Estimates, from a fitted model

Columns: ML-estimated bulk modulus [GPa]; ML-estimated total thermal conductivity [W/(m K)]
Ba2TbRuO6 (barium terbium ruthenium oxide) = 140, 2.9
CaBr2O6 = 30, 2.0
Be2MnCa3Si2As6O20 = 78, 2.1
Ta3O4 (tantalum oxide) = 230, 5.5
CuAuO4 (copper gold oxide) = 66, 10
GaFe4Se8 (gallium iron selenide) = 56, 2.3
MoAlCu2 intermetallic = 160, 33
Cd2Rb2SeCl10 = 15, 0.56
C6Ni = 180, 49
Hf9GeMo4 = 140, 9
KTe3 = 16, 1.0
PtP (platinum phosphide) = 190, 20
BiNd3O6 = 110, 1.3
Sc0.0298Fe2.9502O4 (scandium iron oxide) = 190, 6.1
NaSi3RhO8 = 67, 3.6
yttrium(III) telluride (Y2Te3) = 39, 1.7